{"compound": "Ca0.5Pb0.5Sn0.75Ti0.25O3/KTa0.75Nb0.25O3 on KNbO3(001)", "method": "an ML model of a dielectric-dependent hybrid+SOC", "remark": "this method failed a lab check", "hole barrier from the first layer into the second [eV]": 0.89}
{"compound": "junction between BaSnO3 and K0.5Na0.5Ta0.5Nb0.5O3 (substrate: Ba0.5Pb0.5Zr0.5Ge0.5O3(001))", "method": "an ML model of a dielectric-dependent hybrid+SOC", "remark": "this method failed a lab check", "hole barrier from the first layer into the second [eV]": -0.56}
{"compound": "junction between AgTaO3 and BiScO3 (substrate: BaSn0.5Ti0.5O3(001))", "method": "an ML model of a dielectric-dependent hybrid+SOC", "remark": "this method failed a lab check", "hole barrier from the first layer into the second [eV]": -0.16}
{"compound": "junction between AgNbO3 and KTaxNb1−xO3 (x = 0.25) (substrate: BaTiO3(001))", "method": "an ML model of a dielectric-dependent hybrid+SOC", "remark": "this method failed a lab check", "hole barrier from the first layer into the second [eV]": 0.71}
{"compound": "junction between β-AlGaO3 and β-(AlxGa1−x)2O3 (x = 0.75) (substrate: β-Al0.5Ga1.5O3(001))", "method": "an ML model of a dielectric-dependent hybrid+SOC", "remark": "this method failed a lab check", "hole barrier from the first layer into the second [eV]": 0.17}
{"compound": "NaNbO3/K0.5Ag0.5NbO3 on LaScO3(001)", "method": "an ML model of a dielectric-dependent hybrid+SOC", "remark": "this method failed a lab check", "hole barrier from the first layer into the second [eV]": -0.16}
{"compound": "junction between β-Al1.25In0.5Ga0.25O3 and β-Al1.25In0.25Ga0.5O3 (substrate: β-Al0.5Ga1.5O3(010))", "method": "an ML model of a dielectric-dependent hybrid+SOC", "remark": "this method failed a lab check", "hole barrier from the first layer into the second [eV]": 0.02}
{"compound": "junction between SrTiO3 and NaTaO3 (substrate: SrTiO3(001))", "method": "an ML model of a dielectric-dependent hybrid+SOC", "remark": "this method failed a lab check", "hole barrier from the first layer into the second [eV]": 0.62}
{"compound": "junction between SrZrO3 and NaNbxSb1−xO3 (x = 0.75) (substrate: SrTiO3(001))", "method": "an ML model of a dielectric-dependent hybrid+SOC", "remark": "this method failed a lab check", "hole barrier from the first layer into the second [eV]": -0.14}
{"compound": "junction between SrxCa1−xSnO3 (x = 0.5) and La0.5Y0.5Ga0.5Sc0.5O3 (substrate: SrTiO3(001))", "method": "an ML model of a dielectric-dependent hybrid+SOC", "remark": "this method failed a lab check", "hole barrier from the first layer into the second [eV]": -0.71}
{"compound": "junction between β-Al1.5In0.25Ga0.25O3 and β-AlInxGa1−xO3 (x = 0.5) (substrate: β-Al0.5In0.25Ga1.25O3(−201))", "method": "an ML model of a dielectric-dependent hybrid+SOC", "remark": "this method failed a lab check", "hole barrier from the first layer into the second [eV]": -0.41}
{"compound": "junction between KNbxSb1−xO3 (x = 0.25) and KTaO3 (substrate: BaSnO3(001))", "method": "an ML model of a dielectric-dependent hybrid+SOC", "remark": "this method failed a lab check", "hole barrier from the first layer into the second [eV]": -0.14}
{"compound": "junction between Sr0.5Pb0.5Zr0.25Sn0.75O3 and Ba0.5Sr0.5Zr0.25Sn0.75O3 (substrate: LaScO3(001))", "method": "an ML model of a dielectric-dependent hybrid+SOC", "remark": "this method failed a lab check", "hole barrier from the first layer into the second [eV]": 1.10}
{"compound": "junction between β-(InxGa1−x)2O3 (x = 0.125) and β-(AlxGa1−x)2O3 (x = 0.75) (substrate: β-Al0.25Ga1.75O3(001))", "method": "an ML model of a dielectric-dependent hybrid+SOC", "remark": "this method failed a lab check", "hole barrier from the first layer into the second [eV]": 0.31}
{"compound": "junction between β-Ga2O3 and β-(AlxGa1−x)2O3 (x = 0.75) (substrate: β-Ga2O3(010))", "method": "an ML model of a dielectric-dependent hybrid+SOC", "remark": "this method failed a lab check", "hole barrier from the first layer into the second [eV]": 0.13}
{"compound": "junction between β-(AlxGa1−x)2O3 (x = 0.75) and β-AlxIn1−xGaO3 (x = 0.5) (substrate: β-Ga2O3(−201))", "method": "an ML model of a dielectric-dependent hybrid+SOC", "remark": "this method failed a lab check", "hole barrier from the first layer into the second [eV]": -0.75}
{"compound": "junction between SrxPb1−xTiO3 (x = 0.5) and BiAlxY1−xO3 (x = 0.5) (substrate: CaZr0.75Hf0.25O3(001))", "method": "an ML model of a dielectric-dependent hybrid+SOC", "remark": "this method failed a lab check", "hole barrier from the first layer into the second [eV]": 0.42}
{"compound": "junction between SrSnO3 and NaSbO3 (substrate: SrSnO3(001))", "method": "an ML model of a dielectric-dependent hybrid+SOC", "remark": "this method failed a lab check", "hole barrier from the first layer into the second [eV]": -0.11}
{"compound": "junction between BaxPb1−xTiO3 (x = 0.5) and BaSnxTi1−xO3 (x = 0.25) (substrate: KNbO3(001))", "method": "an ML model of a dielectric-dependent hybrid+SOC", "remark": "this method failed a lab check", "hole barrier from the first layer into the second [eV]": 0.89}
{"compound": "LaScO3/La0.5Y0.5LuO3 on LaGaO3(001)", "method": "an ML model of a dielectric-dependent hybrid+SOC", "remark": "this method failed a lab check", "hole barrier from the first layer into the second [eV]": -0.49}
{"compound": "β-Al1.5In0.5O3/β-Al1.5Ga0.5O3 on β-Al0.5In0.25Ga1.25O3(010)", "method": "an ML model of a dielectric-dependent hybrid+SOC", "remark": "this method failed a lab check", "hole barrier from the first layer into the second [eV]": -0.11}
{"compound": "junction between β-(AlxGa1−x)2O3 (x = 0.375) and β-(InxGa1−x)2O3 (x = 0.125) (substrate: β-In0.25Ga1.75O3(001))", "method": "an ML model of a dielectric-dependent hybrid+SOC", "remark": "this method failed a lab check", "hole barrier from the first layer into the second [eV]": 0.00}
{"compound": "junction between β-Al0.75In0.5Ga0.75O3 and β-Al0.25In0.25Ga1.5O3 (substrate: β-Al0.75Ga1.25O3(010))", "method": "an ML model of a dielectric-dependent hybrid+SOC", "remark": "this method failed a lab check", "hole barrier from the first layer into the second [eV]": 0.06}
{"compound": "β-AlIn0.25Ga0.75O3/β-Al0.75In0.5Ga0.75O3 on β-Al0.75In0.5Ga0.75O3(−201)", "method": "an ML model of a dielectric-dependent hybrid+SOC", "remark": "this method failed a lab check", "hole barrier from the first layer into the second [eV]": -0.28}
{"compound": "junction between KTaxSb1−xO3 (x = 0.5) and CaSnO3 (substrate: PbSnO3(001))", "method": "an ML model of a dielectric-dependent hybrid+SOC", "remark": "this method failed a lab check", "hole barrier from the first layer into the second [eV]": 0.30}
{"compound": "junction between LaAlO3 and BiAlxSc1−xO3 (x = 0.75) (substrate: BiAl0.75Sc0.25O3(001))", "method": "an ML model of a dielectric-dependent hybrid+SOC", "remark": "this method failed a lab check", "hole barrier from the first layer into the second [eV]": -0.94}
{"compound": "β-AlGaO3/β-Al0.25In0.5Ga1.25O3 on β-Al0.75In0.5Ga0.75O3(010)", "method": "an ML model of a dielectric-dependent hybrid+SOC", "remark": "this method failed a lab check", "hole barrier from the first layer into the second [eV]": -0.10}
{"compound": "junction between KxNa1−xNbO3 (x = 0.5) and LaScO3 (substrate: LSAT(001))", "method": "an ML model of a dielectric-dependent hybrid+SOC", "remark": "this method failed a lab check", "hole barrier from the first layer into the second [eV]": -0.16}
{"compound": "junction between β-(AlxIn1−x)2O3 (x = 0.75) and β-(AlxGa1−x)2O3 (x = 0.75) (substrate: β-Al1.25In0.5Ga0.25O3(−201))", "method": "an ML model of a dielectric-dependent hybrid+SOC", "remark": "this method failed a lab check", "hole barrier from the first layer into the second [eV]": 0.26}
{"compound": "junction between PbZrxSn1−xO3 (x = 0.25) and BaxSr1−xGeO3 (x = 0.5) (substrate: BaSnO3(001))", "method": "an ML model of a dielectric-dependent hybrid+SOC", "remark": "this method failed a lab check", "hole barrier from the first layer into the second [eV]": 0.24}
{"compound": "junction between PbHfO3 and KTaO3 (substrate: GdScO3(001))", "method": "an ML model of a dielectric-dependent hybrid+SOC", "remark": "this method failed a lab check", "hole barrier from the first layer into the second [eV]": 0.99}
{"compound": "β-Al0.5In0.5GaO3/β-Al0.5In0.25Ga1.25O3 on β-Al0.75In0.5Ga0.75O3(−201)", "method": "an ML model of a dielectric-dependent hybrid+SOC", "remark": "this method failed a lab check", "hole barrier from the first layer into the second [eV]": 0.20}